Neural-network predictions for materials that may not exist (not first-principles results)

ML-r²SCAN+U+rVV10 run on K4Mg3Cl10 (I4/mmm) finished: effective hole mass = 4 m0